Machine-learning estimates, not calculations

estimated r2SCAN+rVV10 run on Pbca PdS2(001) on Fm-3m Ba2MgWO6(100) finished: work of separation = 0.66 J/m²